Approximate values from a learned model (not first-principles results):

formula	symmetry	case	method	remark	result
tetragonal ordered Mg0.4Cd0.2Zn0.4Te	No. 119	Co replacing Cd, at the allowed chemical potentials that minimize its formation energy	ML-r2SCAN+rVV10 with HSE06 band edges	further charges may be stable	formation energy with Fermi level at valence band top (charge +1) 0.54 eV
triclinic C11F6ClAgO4At	No. 2	-	ML-r2SCAN+rVV10	-	net moment 0.001 μB per atom
rhombohedral La2ZnS4	No. 146	-	ML-DFT (r2SCAN)	-	cohesive energy 5.02 eV/atom
monoclinic ZnTiWO6	No. 15	-	ML-r2SCAN shifted to the HSE06 gap	-	refractive index at long wavelengths 2.29
La16Ga3Pt9Rh3Au	P21/m	-	ML-DFT (r2SCAN)	-	plasmonic quality −ε1/ε2 at 633 nm 0.24
tetragonal Ag4AlSe4	No. 121	-	ML-DFT (r2SCAN)	-	permittivity at 633 nm (ε2) 0.8
monoclinic SrHf2O5	No. 8	(010) face, from the bulk band edges	ML-DFT (r2SCAN)	-	electron affinity 1.21 eV
monoclinic TiGeHf	No. 15	(010) face	ML-DFT (r2SCAN)	-	tensile surface stress averaged over directions 1.66 N/m